Surrogate-model predictions

| Formula | Symmetry | System | Method | Remark | Result |
|---|---|---|---|---|---|
| 3C-SiC | F-43m | Au on C's site next to Sc on C's site | surrogate HSE06 | - | binding energy for E$_F$ = E$_v$ + E$_g$/2 (isolated defects minus complex) 1.55 eV |
| monoclinic HfO2 | P21/c | Re on Hf's site next to S on O's site | estimated HSE06 | shallow levels aren't counted | transition level ε(2-/-) measured from the VBM 4.89 eV |
| sapphire (Al$_2$O$_3$) | - | La$_{\mathrm{Al}}$-Cl$_{\mathrm{i}}$ pair | estimated HSE06 | - | binding energy for La$_{\mathrm{Al}}$ (q = +1) + Cl$_{\mathrm{i}}$ (q = +2) → (La$_{\mathrm{Al}}$-Cl$_{\mathrm{i}}$) (q = +3) (isolated defects minus complex) 0.19 eV |
| monoclinic ZrO$_2$ | P2$_1$/c | In$_{\mathrm{Zr}}$-Sr$_{\mathrm{Zr}}$ pair | ML-estimated HSE06 | - | binding energy for E$_F$ = E$_v$ + E$_g$/2 (isolated defects minus complex) -0.23 eV |
| cubic diamond (C) | - | Be$_{\mathrm{C}}$-Cl$_{\mathrm{i}}$ pair | surrogate HSE06 | - | binding energy for Be$_{\mathrm{C}}$ (q = -2) + Cl$_{\mathrm{i}}$ (q = +1) → (Be$_{\mathrm{C}}$-Cl$_{\mathrm{i}}$) (q = -1) (isolated defects minus complex) 4.35 eV |
| GaN | - | Ge$_{\mathrm{Ga}}$-Li$_{\mathrm{i}}$ pair | surrogate HSE06 | shallow levels aren't counted | transition level ε(0/2+) measured from the VBM 3.19 eV |
| Si | - | Ag$_{\mathrm{Si}}$-Bi$_{\mathrm{Si}}$ pair | surrogate HSE06 | - | binding energy for Ag$_{\mathrm{Si}}$ (q = 0) + Bi$_{\mathrm{Si}}$ (q = +1) → (Ag$_{\mathrm{Si}}$-Bi$_{\mathrm{Si}}$) (q = +1) (isolated defects minus complex) 0.38 eV |
| wurtzite AlN | P63mc | Sc on Al's site next to interstitial Ni | ML-HSE06 | - | binding energy for neutral defects (isolated defects minus complex) 0.33 eV |